- InTaY (No. 189): ML-r²SCAN lowest free-carrier plasma energy 1.63 eV
- Sc2Cu2Ag (P4/mbm): ML-r²SCAN lowest free-carrier plasma energy 3.63 eV